The numbers that follow are not calculations or measurements: all are machine-learned estimates of what the specified method would give. Some random noise has been added.

Question: For rutile-type TiO2(110) covered first with 1.3e15 atoms/cm² of O and then with Rh(111) (remark: not checked against measurements), what is the work of separation after relaxation in ML-predicted r2SCAN? Answer: 0.1 J/m2.
The ML-predicted r2SCAN value of the relaxed separation work for B-ended aluminium diboride-type MgB2(0001) covered first with 7.0 atoms/nm² of Cl and then with Mg(0001) (remark: not checked against measurements) is about 2.73 J/m2.
When a film of Cu(111) on Zr-ended ZrB2(0001) (aluminium diboride structure) with B impurities at 3.3e14 cm⁻² at the interface (remark: this method has passed no lab check, and failed one on pairs that react) is treated with ML-predicted r2SCAN+rVV10, the relaxed separation energy per unit area is 4.5 J/m².
The predicted relaxed separation work (lower of the values for leaving the impurity on the film or on the substrate) for the Ti(0001)/BaO-ended cubic perovskite-type BaZrO3(001) stack with Cl at a dose of 1.4e15 cm^-2 between the layers (remark: not checked against measurements), using ML-predicted r2SCAN, is about 0.2 J/m2.
Within ML-predicted r2SCAN, the impurity-modified work of separation for the Sb(0001)/TaN-ended TaN(11-21) (ε-TaN structure) interface after the addition of an amount of O equivalent to 1.56 ML (remark: not checked against measurements) comes to 0.1 J/m².
For the Ir(001)/Al2O3(100) (β-gallia structure) junction incorporating O impurities at 1.1e15 cm⁻² (remark: not checked against measurements), ML-predicted r2SCAN gives the work of separation after relaxation as 0.0 J/m².
If ML-predicted r2SCAN is used for a layer of Ta(110) on a substrate of LiYF4(101) (scheelite structure) with B at an areal density of 12.0 nm^-2 sandwiched between them (remark: not checked against measurements), the resulting work of separation after relaxation is 0.5 J/m².
With ML-predicted r2SCAN+rVV10, the relaxed separation energy per unit area for Al3Sc(111) in contact with YOF(0001) (rhombohedral oxyfluoride structure) across an interface containing 0.58 ML of B (remark: this method failed a lab check: a work of adhesion's change between two substrates) is 0.5 J/m2.
In ML-predicted r2SCAN+rVV10, the impurity-modified work of separation associated with Sn(100) deposited over 6.3 Cl atoms per square nanometre on α-MoB-type WB(110) (remark: this method has passed no lab check, and failed one on pairs that react) is 0.4 J/m2.
The ML-predicted r2SCAN functional places the work of separation (relaxed separated slabs minus the joined interface, per unit area, with the impurity on its preferred side) for an interface holding an amount of H equivalent to 1.10 ML between Sn(100) and Ti-ended Ti2GaC(0001) (211 MAX structure) (remark: not checked against measurements) at about 0.23 J/m2.
In this work, the relaxed film-substrate work of separation for the Bi(0001)/matlockite-type BiOCl(001) stack with H at a coverage of 1.57 ML between the layers (remark: not checked against measurements) at the ML-predicted r2SCAN level is 0.2 J/m2.
The predicted work of separation (relaxed, with the impurity staying on whichever surface gives the lower energy) for the Ag(111)/HfSi(111) (FeB structure) boundary decorated with C at 3/4 monolayer coverage (remark: not checked against measurements), using ML-predicted r2SCAN, is 1.0 J/m2.
We report the ML-predicted r2SCAN relaxed film-substrate work of separation for the NiAl(110)/ε-TaN-type TaN(11-20) interface after the addition of 8.6e14 C atoms per square centimetre (remark: not checked against measurements) as 0.9 J/m².
System: Na(110) bonded to tetragonal zirconia-type ZrO2(101) with 5.3 atoms of H per square nanometre in between (remark: not checked against measurements); functional: ML-predicted r2SCAN; film-substrate work of separation (including relaxation, with the impurity remaining on the surface where it is more stable): 1.03 J/m².
In the ML-predicted r2SCAN description of a layer of Rh(111) on a substrate of WO3(010) (monoclinic tungsten trioxide structure) with Zr at 5.4 atoms per nm² sandwiched between them (remark: not checked against measurements), the work of separation after relaxation is 2.3 J/m2.
In the ML-predicted r2SCAN description of Rh(111) bonded to fluorite-type ThO2(111) with S at a dose of 9.2e14 cm^-2 in between (remark: not checked against measurements), the relaxed separation energy per unit area is 0.2 J/m².
